{"formula": "CaTl6HgTe", "sg": "P4/mmm", "xc": "ML-r²SCAN", "interband ε2 (5 eV)": 3.56}
{"formula": "YSb2Si2", "sg": "P4/nmm", "xc": "ML-r²SCAN", "interband ε2 (5 eV)": 8.7}
{"formula": "Y2Fe2Sb", "sg": "Immm", "xc": "ML-r²SCAN", "interband ε2 (5 eV)": 8.00}
{"formula": "Pd6Zn3In", "sg": "P2_1/m", "xc": "ML-r²SCAN", "interband ε2 (5 eV)": 5.97}